Estimates for ideal, clean interfaces

[ML-estimated r2SCAN+rVV10] Pt(111) on Ga2O3(11−20) (corundum structure) (remark: this method failed a lab check: a work of adhesion's change between two substrates): work of separation = 1.6 J/m²
[ML-estimated r2SCAN+rVV10] Mo2C(101)/β-W(111) interface: work of separation = 6 J/m²
[ML-estimated r2SCAN+rVV10] Sr2Nb5O9(001)/PbSe(110) interface (remark: this method failed a lab check: work of separation): work of separation = 0.9 J/m²
[ML-estimated r2SCAN+rVV10] VN(100)/Na2PtO2(010) interface (remark: this method failed a lab check: work of separation): work of separation = 1 J/m²
[ML-estimated r2SCAN+rVV10] Os(0001) on WO2(111) (tugarinovite type) (remark: this method has passed no lab check, and failed one on pairs that react): work of separation = 3 J/m²
[ML-estimated r2SCAN+rVV10] P-6m2 ZrTe(10-11) on Im-3m W(100): work of separation = 3.4 J/m²
[ML-estimated r2SCAN+rVV10] AgMg(110) on MgGa2O4(001) (spinel type) (remark: this method failed a lab check: a work of adhesion's change between two substrates): work of separation = 0.8 J/m²
[ML-estimated r2SCAN+rVV10] Al4CO4(110)/K2Te(111) interface: work of separation = 0.7 J/m²
[ML-estimated r2SCAN+rVV10] Au(001) on TiSi(210) (FeB type) (remark: this method has passed no lab check, and failed one on pairs that react): work of separation = 2.5 J/m²
[ML-estimated r2SCAN+rVV10] P-3m1 Ta2C(10-10) on P42/mnm GeO2(100) (remark: this method failed a lab check: work of separation): work of separation = 4.6 J/m²
[ML-estimated r2SCAN+rVV10] Cmcm VB(010) on I-42d AgInS2(110) (remark: this method failed a lab check: work of separation): work of separation = 2.5 J/m²
[ML-estimated r2SCAN+rVV10] Fm-3m Ag(110) on P42/mnm MnF2(100) (remark: this method failed a lab check: work of separation): work of separation = 0.5 J/m²
[ML-estimated r2SCAN+rVV10] Tl(0001) on Nb-terminated Nb2AlC(0001) (211 MAX type) (remark: this method has passed no lab check, and failed one on pairs that react): work of separation = 2.4 J/m²
[ML-estimated r2SCAN+rVV10] NdZn(110)/KI(110) interface (remark: this method failed a lab check: work of separation): work of separation = 0.5 J/m²
[ML-estimated r2SCAN+rVV10] ScNi2(110)/CuInSe2(110) interface (remark: this method failed a lab check: work of separation): work of separation = 2.5 J/m²
[ML-estimated r2SCAN+rVV10] Fm-3m Cu(110) on R-3c NdAlO3(10-14) (remark: this method failed a lab check: work of separation): work of separation = 1.2 J/m²
[ML-estimated r2SCAN+rVV10] RuGe(100)/Ag2BaGeS4(001) interface: work of separation = 1.3 J/m²
[ML-estimated r2SCAN+rVV10] Sb(0001) on C(0001) (graphite structure) (remark: this method failed its lab check): work of separation = 0.3 J/m²
[ML-estimated r2SCAN+rVV10] Cmcm YSi(010) on Fm-3m Co(111): work of separation = 2.4 J/m²
[ML-estimated r2SCAN+rVV10] TaO2(100)/Nb5Si3(101) interface: work of separation = 2.4 J/m²
[ML-estimated r2SCAN+rVV10] Fe3Al(100)/YPt3(100) interface: work of separation = 5.4 J/m²
[ML-estimated r2SCAN+rVV10] CoGe2(110)/FeSe2(101) interface (remark: this method failed a lab check: work of separation): work of separation = 1.8 J/m²
[ML-estimated r2SCAN+rVV10] NiSb(10-10)/Cu3Ge(100) interface: work of separation = 1.4 J/m²
[ML-estimated r2SCAN+rVV10] Pm-3m ScPd3(111) on Pm-3m VIr3(111): work of separation = 4.7 J/m²